Crystal	Space group	Case	Method	Remark	Result
ordered Ba0.5Sr0.5Te(10-110) surface	R-3m	-	ML-r²SCAN+rVV10	-	tensile surface stress averaged over directions 0.41 N/m
Ba2B4Se13	P21/c	substitutional fluorine impurity at the selenium site (FSe), in the growth that favours it most	ML-r²SCAN with HSE06 band edges	further charges may be stable	formation energy with Fermi level at valence band top (charge -1) 2.06 eV
La3VO8H3	Fdd2	-	ML-r²SCAN+U shifted to the HSE06 gap	-	birefringence at 589 nm 0.029
TaNbCoB2	Imm2	-	ML-r²SCAN	-	net magnetic moment 0.001 μB per atom
NbMnCa2O6	C2/c	-	ML-r²SCAN+U	-	log moment slope with log volume 0.24
C26H18Cl2S2Pd	P-1	-	ML-r²SCAN + SOC	-	valence spin splitting coefficient α 0.0000 eV Å
SnPtSb	P213	-	ML-r²SCAN	-	permittivity at 633 nm (ε2) 25.1
Co2SrP2	I4/mmm	-	ML-r²SCAN+rVV10	-	size of the spin polarisation at Fermi level 18.7 %
B3ScO6	Cmc21	substitutional nitrogen impurity at the oxygen site (NO)	ML-HSE06	further charges may be stable	transition level below conduction band (+1/0) 5.58 eV
Mo4NiIn3Ta4Y3	P-4m2	-	ML-r²SCAN	-	reflectance (633 nm) 54.2 %
AlPt2La	Pnma	-	ML-r²SCAN	-	states at Fermi level with spin-orbit coupling 0.490 per eV per atom
CaSn3O13P3	P212121	-	ML-r²SCAN+U	-	Young's modulus 84 GPa